Machine-learning estimates, not calculations

In migration by the interstitial mechanism in WSe2 (P63/mmc) (bulk 2H, charge +3) was studied in estimated HSE06, where its hopping barrier for long-range diffusion equals 1.38 eV. Within ML-estimated r2SCAN, N_int, q = +3 in ZnO (wurtzite) is found to have a diffusion barrier of 1.19 eV. Co migration by the interstitial mechanism in SiC (P63mc) (4H, charge +3) was studied in surrogate r2SCAN, where its migration barrier equals 3.12 eV. Within surrogate r2SCAN, the +3 state of the Cl_N–V_N complex in AlN (P63mc) (wurtzite) is found to have a migration barrier of 4.56 eV. B(i), q = +1 in Cu2O (cuprite) was studied in estimated HSE06, where its activation energy for migration equals 1.05 eV. Within ML-estimated r2SCAN, the +2 state of diffusing Ba interstitials in ZrO2 (monoclinic) is found to have a migration barrier of 2.1 eV. Within ML-predicted r²SCAN, vanadium interstitial migration in cubic ZnS (F-43m) (zinc-blende, 2+ charge state) is found to have a migration barrier of 1.26 eV. Within ML-HSE06, the Na_Y–V_Y complex in the -5 charge state in Y2O3 (bixbyite) is found to have a kinetic barrier to long-range diffusion of 2.31 eV. S substituting F and migrating via a F vacancy [-2] in fluorite CaF2 was studied in ML-HSE06, where its hopping barrier for long-range diffusion equals 3.26 eV. Interstitial Ni diffusion in C (Fd-3m) (diamond-cubic, charge +2) was studied in ML-estimated r2SCAN, where its energy barrier for diffusion (excluding formation) equals 1.41 eV. W migration by the vacancy mechanism in GaSb (F-43m) (zinc-blende, on Ga's site, paired with a vacancy of Ga, charge -2) was studied in surrogate r2SCAN, where its migration barrier equals 2 eV. Ga migration by the interstitial mechanism in In2O3 (Ia-3) (bixbyite, charge +3) was studied in surrogate HSE06, where its kinetic barrier to long-range diffusion equals 1.03 eV.